tetragonal TmHfFe4Si4 [#123] was studied in ML-DFT-r2SCAN, where its 66 component of the elastic stiffness tensor in Voigt notation equals 121 GPa.
Within ML-r2SCAN+rVV10, monoclinic LiLa7Te2N4O4 [#8] is found to have a 66 component of the elastic stiffness tensor in Voigt notation of 34 GPa.